These calculated values have been blurred a little, so none is exact

1. zinc-blende InP, Mg occupying one In site next to O substituting for P: approximate HSE06 binding energy evaluated at the conduction band's bottom 0.82 eV
2. cubic GaSb, Be_Ga-Si_Sb pair: approximate HSE06 neutral binding energy 0.05 eV
3. 4H-SiC [P63mc], Al_Si substitution next to substitutional silicon on the carbon sublattice: approximate HSE06 binding energy for Al_Si(0) + Si_C(+1) → Al_Si–Si_C(+1) 1.24 eV
4. CuAu-I ordered InGaAs2 [P-4m2], Te on As's site next to a vacancy of As, an ordered alloy: approximate HSE06 binding energy (positive if they attract) (Fermi level at the conduction band's bottom) 0.19 eV
5. zinc-blende GaP [F-43m], oxygen atom occupying a phosphorus site paired with silicon replacing a gallium atom: approximate HSE06 (remark: O_P–Si_Ga(-2) has rearranged away from the named sites) binding energy associated with O_P(-1) + Si_Ga(+1) + 2 e⁻ → O_P–Si_Ga(-2) 1.73 eV
6. rutile SnO2, one N atom in place of a host O atom directly beside Ta at a site normally held by Sn: approximate HSE06 binding energy of the 0 complex 0.91 eV
7. alpha-Al2O3, complex of the Mg_Al substitutional defect and Cu at an interstitial site at nearest-neighbour separation: approximate HSE06 (remark: Mg_Al–Cu_i can rearrange into a lower defect) binding energy (positive if they attract) (Fermi level at mid-gap) 0.57 eV
8. wurtzite AlN [P63mc], Ca_Al-Li_Al complex: approximate HSE06 (remark: the host may rearrange around Ca_Al–Li_Al(+1)) association energy for Ca_Al(0) + Li_Al(+1) → Ca_Al–Li_Al(+1) 0.91 eV